fcc Rh, Mo at infinite dilution by ML-r²SCAN → solution energy relative to the elemental solute -1.04 eV
As (R-3m), La at infinite dilution by ML-r2SCAN+rVV10 → solution energy relative to the elemental solute -1.12 eV